ML estimates for materials that may not exist:

crystal  symmetry  method  result
Zn2Cd3TeSe4  Imm2  ML-r2SCAN+rVV10  Young's modulus 49 GPa
SrNi5Zn7  I-4m2  ML-r²SCAN  reflectance (650 nm) 61 %
PbNi(SO4)2  C2/m  ML-r2SCAN+U  largest atomic moment 1.8 μB
CaCuSb2  Cmcm  ML-r2SCAN+rVV10  transverse sound speed 1.8 km/s
TlSc6CoIr5Ga2Te2  P-4m2  ML-r²SCAN  volume 18 Å³/atom
VBi4As3O16  P-6m2  ML-r2SCAN+U  distance to the next valence band of its spin 0.06 eV
GdYTi2Cd2Se3O6  Cc  ML-r²SCAN  electron Frohlich coupling 2.9
VWSn  I4/mmm  ML-r²SCAN  Debye temperature 330 K